We used a machine-learned model to estimate what the named method would give for every value below; these are not calculations or measurements. Some random noise has been added.

When Cu(001) bonded to Ti-ended TiB2(0001) (aluminium diboride structure) with P at a coverage of 0.75 ML in between (remark: this method has passed no lab check, and failed one on pairs that react) is treated with ML-r2SCAN+rVV10, the relaxed interfacial work of separation is about 2.3 J/m2.
For the relaxed separation work (lower of the values for leaving the impurity on the film or on the substrate) of the Na(110)/SrF2(111) (fluorite structure) boundary decorated with S at a coverage of 1.50 ML (remark: not checked against measurements), ML-r2SCAN yields 0.4 J/m².
For the work of separation after relaxation of an overlayer of Os(0001) on rutile-type GeO2(110) with 2.8e14 atoms/cm² of N at the buried interface (remark: this method failed a lab check: a work of adhesion's change between two substrates), ML-r2SCAN+rVV10 yields about 1.5 J/m2.
ML-r2SCAN+rVV10 puts the relaxed separation energy per unit area for the Nb(110)/rock salt-type TiN(110) interface with H impurities at 7.9e14 cm⁻² (remark: this method has passed no lab check, and failed one on pairs that react) at 3.28 J/m².
System: a film of TiN(001) on La-ended La2SiO5(010) (X1 oxyorthosilicate structure) with 7.3 atoms of F per square nanometre at the interface (remark: not checked against measurements); functional: ML-r2SCAN; relaxed separation work (lower of the values for leaving the impurity on the film or on the substrate): 1.1 J/m2.
Method: ML-r2SCAN+rVV10; property: relaxed work of separation; structure: an interface holding an amount of Cl equivalent to 0.83 ML between Au(111) and rock salt-type TiN(001) (remark: this method has passed no lab check, and failed one on pairs that react); value: 0.42 J/m².
Entry for the interface between Au(001) and baddeleyite-type HfO2(-111) containing an amount of Cl equivalent to 0.40 ML (remark: not checked against measurements): ML-r2SCAN work of separation (relaxed separated slabs minus the joined interface, per unit area, with the impurity on its preferred side) = 0.17 J/m².
ML-r2SCAN+rVV10 predicts the impurity-modified work of separation for an overlayer of Sb(0001) on PdCoO2(01-12) (delafossite structure) with 1.25 ML of B at the buried interface (remark: this method has passed no lab check, and failed one on pairs that react) to be 0.43 J/m².
Within the ML-r2SCAN approximation, the relaxed film-substrate work of separation for W(110) on Ti2N(111) (anti-rutile structure) with a sheet density of 1.4e15 H atoms per cm² where the two meet (remark: not checked against measurements) takes the value 2.45 J/m².
When the Sn(100)/W2C(111) (ζ-Fe2N structure) interface after the addition of C at a coverage of 0.50 ML (remark: this method has passed no lab check, and failed one on pairs that react) is treated with ML-r2SCAN+rVV10, the work of separation after relaxation is 1.7 J/m2.
Question: For TiN(001) (rock salt structure) coated with Ni(001), with F at 2.5 atoms per nm² at the boundary (remark: not checked against measurements), what is the interfacial work of separation (both surfaces relaxed, impurity retained by the one that binds it more strongly) in ML-r2SCAN? Answer: 1.27 J/m2.
For the Pb(111)/MoSi2(001) (molybdenum disilicide structure) stack with 0.33 ML of Mg between the layers (remark: not checked against measurements), ML-r2SCAN gives the work of separation as about 0.9 J/m².
The short answer is that the ML-r2SCAN+rVV10 relaxed interfacial work of separation for a layer of Au(111) on a substrate of La2O3(0001) (A-type sesquioxide structure) with N at an areal density of 9.6 nm^-2 sandwiched between them (remark: this method failed a lab check: a work of adhesion's change between two substrates) is about 0.3 J/m².
Question: For the In(101)/Ta-ended Ta2N(0001) (ε-Fe2N structure) interface after the addition of a sheet density of 1.2e15 Cl atoms per cm² (remark: this method has passed no lab check, and failed one on pairs that react), what is the relaxed work of adhesion in ML-r2SCAN+rVV10? Answer: 0.4 J/m2.
According to ML-r2SCAN+rVV10, the film-substrate work of separation (including relaxation, with the impurity remaining on the surface where it is more stable) for the Ru(0001)-on-fluorite-type CdF2(111) interface carrying F at 0.85 monolayer coverage (remark: this method failed a lab check: a work of adhesion's change between two substrates) equals about 0.60 J/m².
The ML-r2SCAN value of the work of separation for the Bi(0001)/MgO(001) (rock salt structure) boundary decorated with S impurities at 1.3e15 cm⁻² (remark: not checked against measurements) is 0.2 J/m2.
With exchange and correlation described by ML-r2SCAN, the relaxed work of separation (impurity left on the energetically preferred surface) for Ir(111) on Pd2Si(11-21) (Fe2P structure) with 1.9e14 atoms/cm² of F between them (remark: not checked against measurements) is 2.34 J/m².
